At the ML-r²SCAN+U and HSE06 level, NiIn3O6 in R-3 shows an ε(0) of 12.3.

At the ML-r²SCAN level, CaSbF7 in No. 74 shows an ε(0) of 5.67.